SrRhAuIn2 (P4/nmm) by ML-r2SCAN → plasma frequency 4.4 eV
Pd5AuSn2 (Pbam) by ML-r2SCAN → plasma frequency 3.6 eV
ScRuPtAl (F-43m) by ML-r2SCAN → plasma frequency 2.0 eV
Sc4Ti2As3C3 (C2/c) by ML-r2SCAN → plasma frequency 2.8 eV